Estimated by a model fitted to DFT

estimated HSE06 predicts that interstitial Na in the first coordination shell of one F atom in place of a host O atom in InGaZnO4 in P2/m (an ordered alloy) has an association energy for F_O(+1) + Na_i(+1) → F_O–Na_i(+2) of -0.29 eV. ML-HSE06 predicts that C occupying one O site in the first coordination shell of one Cd atom in place of a host Hf atom in monoclinic HfO2 has a pair binding energy for a Fermi level at mid-gap of 3.05 eV.